Rough figures, taken from calculations and perturbed at random

Calculations on Hf at a site normally held by Al and the Mg-on-Al substitution on neighbouring sites in wurtzite AlN with approximate HSE06 yield a neutral binding energy of 5.25 eV.

With approximate HSE06, we obtain for sulfur at an oxygen site beside nitrogen in place of one oxygen atom in β-Ga2O3 (remark: N_O–S_O(+5) may not be converged; the host may rearrange around N_O–S_O(+5); S_O(+4) may not be converged; the host may rearrange around S_O(+4)) a binding energy (positive if they attract) (N_O(+1) + S_O(+4) → N_O–S_O(+5)) of 1.09 eV.

With approximate HSE06, we obtain for substitutional Ta on the Zr site immediately neighbouring N substituting for O in monoclinic ZrO2 a binding energy (positive if they attract) (N_O(+4) + Ta_Zr(+1) → N_O–Ta_Zr(+5)) of -0.71 eV.

With approximate HSE06, we obtain for B replacing a Si atom next to In at a Si site in silicon a pair binding energy for a Fermi level at mid-gap of 0 eV.

With approximate HSE06, we obtain for Si replacing a Hf atom next to substitutional Y on the Hf sublattice in monoclinic HfO2 (remark: the host may rearrange around Y_Hf(+1)) a binding energy (positive if they attract) (Si_Hf(+1) + Y_Hf(+1) → Si_Hf–Y_Hf(+2)) of 0.77 eV.

Calculations on the Zn_Ga-V_In complex in InGaZnO4 (P2/m) (an ordered alloy) with approximate HSE06 (remark: Zn_Ga–v_In(0) can rearrange into a lower defect; the host may rearrange around Zn_Ga–v_In(0); Zn_Ga–v_In can rearrange into a lower defect; the host may rearrange around v_In(0)) yield a binding energy (positive if they attract) (between neutral defects) of 0.83 eV.

Calculations on the first-neighbour pair formed by B on the Si sublattice and B occupying one Si site in hafnon, HfSiO4 with approximate HSE06 (remark: the host may rearrange around B_Si–B_Si(+1); a lower state of B_Si–B_Si(+1) may be missing) yield an energy released by the reaction B_Si(0) + B_Si(+1) → B_Si–B_Si(+1) of 1.57 eV.

With approximate HSE06, we obtain for Be substituting for Ga paired with a vacancy left by a missing N atom at nearest-neighbour distance in wurtzite GaN a pair binding energy at total charge +2 of 2.33 eV.